Surrogate-model predictions

Calculations on R-3 YI3(0001) on R-3m GeSb2Te4(0001) with ML-predicted r2SCAN+rVV10 yield an interfacial work of separation of 0.23 J m-2.